Surrogate-model predictions

h-BN [P63/mmc], nearest-neighbour pair of a single Ge atom replacing B and N on the B sublattice
functional: ML-HSE06
binding energy with pair and constituents neutral: 0.99 eV

β-Si3N4 [P63/m], sodium atom at an interstitial site beside tellurium in place of one nitrogen atom
functional: ML-HSE06
binding energy with pair and constituents neutral: 2.54 eV

monoclinic HfO2, K-on-Hf substitution and the N_i defect side by side
functional: estimated HSE06
binding energy for K_Hf(-3) + N_i(+2) → K_Hf–N_i(-1): 2.53 eV

crystalline InGaZnO4, with Ga and Zn ordered in rows, nearest-neighbour configuration of Ca occupying one In site and the V_O defect
functional: ML-predicted HSE06
binding energy (attraction positive) for Ca_In(-1) + v_O(+2) → Ca_In–v_O(+1): 0.75 eV

4H-SiC, Pd_C-V_Si complex
functional: ML-predicted HSE06
pair binding energy (Pd_C(0) + v_Si(0) → Pd_C–v_Si(0)): 5.64 eV

rutile GeO2 [P42/mnm], single W atom replacing Ge directly beside Sb on the Ge sublattice
functional: estimated HSE06
neutral-state association energy: 0.14 eV

diamond, Mg_C-Y_C pair
functional: ML-estimated HSE06
binding energy of the complex formed via Mg_C(-1) + Y_C(-1) → Mg_C–Y_C(-2): 3.03 eV

rutile TiO2, nearest-neighbour pair of a single C interstitial and La at a site normally held by Ti
functional: ML-estimated HSE06
pair binding energy at total charge +1: 0.34 eV

cubic InP [F-43m], N_P-Si_In complex
functional: ML-estimated HSE06
fixed-charge binding energy (q = +1): -0.09 eV

silicon, V_Si defect and the Fe_i defect side by side
functional: ML-HSE06
stabilization energy of the pair in v_Si(-1) + Fe_i(0) → v_Si–Fe_i(-1): 2.02 eV

ceria (CeO2) [Fm-3m], C on Ce's site next to La on Ce's site
functional: ML-HSE06
complex binding energy, C_Ce(-4) + La_Ce(-1) → C_Ce–La_Ce(-5): 0.07 eV

sphalerite ZnTe, Te on Zn's site next to Zr on Zn's site
functional: surrogate HSE06
binding energy (positive if they attract) (Te_Zn(0) + Zr_Zn(0) → Te_Zn–Zr_Zn(0)): 0.43 eV

monoclinic ZrO2, complex of C occupying one O site and In substituting for Zr at nearest-neighbour separation
functional: ML-predicted HSE06
equilibrium binding energy at the host's own trapped hole's level: 1.07 eV

alpha-quartz SiO2 [P3221], nearest-neighbour pair of a vacancy left by a missing O atom and Li at an interstitial site
functional: estimated HSE06
binding energy (positive if they attract) (v_O(0) + Li_i(-1) → v_O–Li_i(-1)): 0.88 eV

2H-MoS2 [P63/mmc], Ga_Mo-Zr_Mo complex
functional: estimated HSE06
binding energy associated with Ga_Mo(-2) + Zr_Mo(-2) → Ga_Mo–Zr_Mo(-4): -1.39 eV

wurtzite GaN, nearest-neighbor pair of an O atom at an interstitial site and interstitial F
functional: surrogate HSE06
charge-neutral pair binding energy: 1.31 eV